Estimates, from a fitted model

For each compound: ML-estimated bulk modulus B [GPa]; ML-estimated thermal conductivity [W/m·K]; ML-estimated Debye temperature Θ_D [K]
CaTa2SeO8 = 81 1.90 354
Si2Ru = 199 16.8 600
Re2FeN = 347 21.9 402
Mo3Sb5.04Te1.96 = 107 4.27 286
Eu4HgGa2O10 = 138 3.40 342
Co2F10C12S2O11 = 11.6 1.79 227
Rb2InCd = 10.1 6.2 109
As2P3Au5O20 = 27.4 5.7 222